Surrogate-model predictions

ZrTe2(0001) deposited on Cu3Al(100) by surrogate r2SCAN+rVV10 → work of separation 0.86 J/m²
RbN3(001) deposited on Li2Te(110) by surrogate r2SCAN+rVV10 → work of separation 0.55 J/m²
TaGe2(0001) deposited on Mg(0001) by surrogate r2SCAN+rVV10 → work of separation 1.98 J/m²
TbAs(100) deposited on ZrN(100) by surrogate r2SCAN+rVV10 → work of separation 1.32 J/m²
P63/mmc Pt2Si3(10-10) on C2/m Gd3BiO3(100) by surrogate r2SCAN+rVV10 (remark: this method failed a lab check: work of separation) → work of separation 1.63 J/m²
SrMg2Sb2(0001) deposited on cubic GeTe(111) by surrogate r2SCAN+rVV10 → work of separation 0.54 J/m²
Zr(0001) deposited on TmOI(001) by surrogate r2SCAN+rVV10 (remark: this method failed a lab check: work of separation) → work of separation 0.98 J/m²
P31c Si3N4(10-10) on Pnma CaZrO3(001) by surrogate r2SCAN+rVV10 → work of separation 2.57 J/m²
Ti3AlC2(0001) deposited on SnNb2O6(100) by surrogate r2SCAN+rVV10 (remark: this method failed a lab check: work of separation) → work of separation 1.77 J/m²
Zr5Al3C(10-10) deposited on Pt3Si(10-1) by surrogate r2SCAN+rVV10 → work of separation 4.38 J/m²
Pm-3m Ti3AlC(100) on P63/mmc PtSn(10-11) by surrogate r2SCAN+rVV10 → work of separation 3.68 J/m²
Cr3C(001) deposited on Pr2O2Se(01-11) by surrogate r2SCAN+rVV10 (remark: this method failed a lab check: work of separation) → work of separation 2.28 J/m²
Ta5Si3(110) deposited on RuGe(110) by surrogate r2SCAN+rVV10 (remark: this method failed a lab check: work of separation) → work of separation 4.27 J/m²
CuInS2(110) deposited on Sc2Se3(001) by surrogate r2SCAN+rVV10 → work of separation 1.22 J/m²
FeNi3(100) deposited on Ti2O(0001) by surrogate r2SCAN+rVV10 → work of separation 6.28 J/m²
Cu2CdSnS4(001) deposited on Sr3Sn2O7(100) by surrogate r2SCAN+rVV10 → work of separation 0.72 J/m²
Pt(110) deposited on Ru5Si3(010) by surrogate r2SCAN+rVV10 → work of separation 4.48 J/m²
Ca(001) coating on rhombohedral MoB2-type MoB2(10−14) by surrogate r2SCAN+rVV10 (remark: this method has passed no lab check, and failed one on pairs that react) → work of separation 2.33 J/m²
PtCoO2(0001) deposited on SrMg2Bi2(0001) by surrogate r2SCAN+rVV10 (remark: this method failed a lab check: work of separation) → work of separation 3.07 J/m²
AgAuF4(110) deposited on CuAlSe2(110) by surrogate r2SCAN+rVV10 → work of separation 1.32 J/m²
Zr3AlN(001) deposited on WSe2(0001) by surrogate r2SCAN+rVV10 (remark: this method failed a lab check: work of separation) → work of separation 1.1 J/m²
SrMg2Bi2(0001) deposited on CrGeTe3(0001) by surrogate r2SCAN+rVV10 → work of separation 0.43 J/m²
Zr5Te6(10-11) deposited on MoP(0001) by surrogate r2SCAN+rVV10 → work of separation 2.4 J/m²
cubic CuI(100) deposited on CdZnTe2(001) [zincblende (100)] by surrogate r2SCAN+rVV10 → work of separation 0.71 J/m²